Machine-learning estimates, not calculations

| formula | space group | system | theory | remark | result |
|---|---|---|---|---|---|
| HfO2 | Pca21 | Hf on O's site next to O on Hf's site | surrogate HSE06 | shallow levels aren't counted | transition level below conduction band (-3/-4) 1.24 eV |
| SiC | F-43m | H migration by the vacancy mechanism, 3C, on Si's site, paired with a vacancy of Si, charge +1 | surrogate r2SCAN | - | migration barrier 3.05 eV |